Neural-network predictions for real and hypothetical materials:

Task: estimate the ML-HSE06 + spin-orbit coupling result for the CdTe–Hg0.375Cd0.625S0.3125Te0.6875 heterointerface (substrate: CdSe0.25Te0.75(001)) (remark: this method failed a lab check).
Answer: valence band offset (CdTe relative to Hg0.375Cd0.625S0.3125Te0.6875) 0.0 eV